- Y2BeAlBO7 [P21]: ML-PBE0 predicted band gap 7.51 eV
- Sn3Sc2As6Se7S12 [P-1], at 300 K: ML-r2SCAN+rVV10 isotopically pure lattice thermal conductivity 1.00 W/(m K)
- β-Al1.25Ga0.75O3/β-Al0.5In0.25Ga1.25O3 heterojunction, strained to β-AlGaO3 (010): an ML model of a dielectric-dependent hybrid+SOC (remark: this method failed a lab check) hole barrier from the first layer into the second -0.22 eV
- potassium thulium zirconium selenide KTmZrSe4 [P4mm], (001) slab: ML-r2SCAN+rVV10 surface energy 0.26 J/m2